Estimates from a network trained on simulations for known or invented materials

Sc₂Nb₂Ag₂S₄O₂₁ (space group #12) by ML-r²SCAN => upper limit of the phonon spectrum 1275 cm⁻¹
Ba₄Te₃O (space group #65) by ML-r²SCAN+rVV10 => upper limit of the phonon spectrum 307 cm⁻¹